ML-r2SCAN predicts that GaBaSe$_2$F [P2$_1$/m] (remark: without LO-TO splitting) has a highest phonon wavenumber at q = 0 (without LO–TO splitting) of 426 cm⁻¹.
ML-r2SCAN predicts that non-crystalline BCNH (atomic ratio B:C:N:H = 20:6:27:47, density 1.897 g/cm³) (remark: a learned potential made the glass) has a total dielectric constant (electronic + ionic) of 4.98.
ML-r2SCAN+U and HSE06 predicts that BiF$_2$AsO$_6$ [R3] has a static dielectric constant of 14.8.
ML-DD-RSH-CAM with spin-orbit coupling gives Zn$_2$SiO$_4$ (zinc orthosilicate) [P2$_1$/c] an estimated E$_g$ of 7.09 eV.